tetragonal Ba$_{2}$Nb$_{5}$O$_{9}$(001)/rhombohedral CaMgC$_{2}$O$_{6}$(10$\bar{1}$4) junction by ML-r²SCAN+rVV10 (remark: this method failed a lab check) => interfacial work of separation 0.80 J m-2
SrZr$_{0.25}$Ge$_{0.75}$O$_{3}$/SrSnO$_{3}$ heterostructure on a (001) AgSbO$_{3}$ substrate by an ML model of a dielectric-dependent hybrid + SOC (remark: this method failed a lab check) => CBO (SrSnO$_{3}$ − SrZr$_{0.25}$Ge$_{0.75}$O$_{3}$) -0.73 eV
rhombohedral Y$_{8}$SeS$_{7}$ (space group R$\bar{3}$) by ML-r2SCAN => plasma frequency 4.18 eV
orthorhombic GeS(100)/trigonal SiO$_{2}$(10$\bar{1}$0) heterojunction by ML-r²SCAN+rVV10 with HSE06 band edges => VBO (GeS − SiO$_{2}$) 3.74 eV
non-crystalline La$_{0.55}$B$_{0.37}$Al$_{0.08}$O$_{1.5}$ by ML-r²SCAN+rVV10 (remark: a learned potential made the glass) => Young's modulus (Y) 75 GPa
LiBaUTe3 (space group C2/c), (010) surface by ML-r2SCAN => electron work function 3.21 eV
Si/Si$_{0.875}$Ge$_{0.03125}$Sn$_{0.09375}$ heterostructure on a (001) Si$_{0.375}$Ge$_{0.625}$ substrate by ML-HSE06 + SOC (remark: this method failed a lab check) => VBO (Si − Si$_{0.875}$Ge$_{0.03125}$Sn$_{0.09375}$) -0.12 eV
monoclinic KCaZnBr$_{5}$ (space group P2$_{1}$/c) by ML-r²SCAN+rVV10 => predicted energy band gap 4.45 eV
Zn12Hg8Te15S3O2 (space group P-43m), S and Te on each other's sites, charge: 0 by ML-r2SCAN => antisite pair formation energy (nearby sites) -0.16 eV
BaMgO2 (space group Cmcm), Ni on Mg's site by ML-r²SCAN with HSE06 band edges (remark: further charges may be stable) => trap level E$_{t}$ − E$_{v}$ (+/0) 1.75 eV
Hg$_{0.3125}$Mg$_{0.6875}$Se/Al$_{0.875}$Ga$_{0.125}$As heterostructure on a (001) InP substrate by ML-HSE06 + SOC (remark: this method failed a lab check) => CBO (Al$_{0.875}$Ga$_{0.125}$As − Hg$_{0.3125}$Mg$_{0.6875}$Se) 0.58 eV
non-crystalline Ge$_{0.04}$Si$_{0.08}$S$_{0.88}$ by ML-r²SCAN+D3 (remark: a learned potential made the glass) => predicted gap without tail states 2.56 eV
LaRhGa3 (space group I4mm) by ML-r2SCAN => ρ(300 K) 32.1 micro-ohm cm
non-crystalline Sn$_{0.36}$Si$_{0.24}$Zn$_{0.21}$In$_{0.19}$O$_{1.695}$ by ML-r²SCAN+rVV10 (remark: a learned potential made the glass) => Young's modulus (Y) 101 GPa
Hf5Mn4Ga (space group P4/mmm), neutral Hf vacancy, Hf-rich by ML-r2SCAN => ΔE$_{f}$ 2.24 eV
Hf10Ta2Cd4HgSi8Te4 (space group C2/m) by ML-r2SCAN => bulk modulus K 64 GPa